a-SrO0.344N0.438 | ML-r2SCAN (remark: a learned potential made the glass) | static dielectric constant 15.9
a-(B2O3)0.5(SiO2)0.387(Y2O3)0.113 | ML-r²SCAN+rVV10 (remark: a learned potential made the glass) | formation energy E_f -2.83 eV per atom
a-B0.71Si0.29O0.658N0.658 | ML-r²SCAN with HSE06's shift (remark: a learned potential made the glass; this method failed a lab check) | estimated Tauc bandgap E_g 4.87 eV
Ag3AuBe3Ge5Os3 [P-6m2] | ML-r2SCAN (remark: without LO-TO splitting) | highest optical phonon frequency at Γ 498 cm-1
Nb3Ga2 on InGaP2(001) | ML-r2SCAN | interfacial energy σ 0.31 J/m2
single-layer PtSe2/Ru(10-10) interface | ML-r²SCAN+rVV10 | energy per unit area to separate the interface into unrelaxed slabs 2.58 J/m2
Mg2AcH5 [I4mm] | ML-HSE06 | estimated electronic band gap 0.56 eV
Se8Sn2Zr3 [C2/m], antimony atom occupying a tin lattice site | ML-r²SCAN+rVV10 with HSE06 band edges (remark: further charges may be stable) | trap level E_t − E_v (+1/0) 0.87 eV
In0.3125Al0.25Ga0.4375As/InP on InAs(001) | ML-HSE06 + spin-orbit coupling (remark: this method failed a lab check) | CBM of InP relative to In0.3125Al0.25Ga0.4375As 0.08 eV
(001) AlMgRh3 surface [I4mm] | ML-RPBE | adsorption energy of atomic nitrogen at the GGA-RPBE level -0.35 eV
BiO6Sr2Ta [C2/m] | ML-HSE06 | estimated electronic band gap 3.36 eV
AgNbMoO6 [P-31c] | ML-r2SCAN | m_h 1.11 m_0
Au (gold), Hf as a dilute alloying solute | ML-r2SCAN | solution enthalpy referenced to the pure solute element -1.80 eV
(113) CuGe2Ti surface [P4/nmm] | ML-r2SCAN | vacuum work function 4.54 eV
Co9HfZr2 [R-3m] | ML-HSE06 | estimated electronic band gap 0.00 eV
(10-1) RaSe4SrTi surface [P2_1/m], from the bulk band edges | ML-HSE06 | ionization potential 4.84 eV